Estimated by a model fitted to DFT

bcc Ta(100) on a bcc Na(100) substrate by ML-predicted r2SCAN+rVV10 => work of separation 1.1 J/m²
Pa-3 PdSb2(100) on P4/nmm LaSF(001) by ML-predicted r2SCAN+rVV10 (remark: this method failed a lab check: work of separation) => work of separation 0.5 J/m²
Fm-3m Cu(100) on P6/mmm FeSn(20-21) by ML-predicted r2SCAN+rVV10 => work of separation 2.6 J/m²
tetragonal FePt(001) on a cubic HfRu(110) substrate by ML-predicted r2SCAN+rVV10 => work of separation 4.9 J/m²